Surrogate-model predictions for known or invented materials (not simulated directly):

At the ML-r²SCAN level, the GaRh(100) surface (P4/nmm) shows a work function φ of 4.4 eV.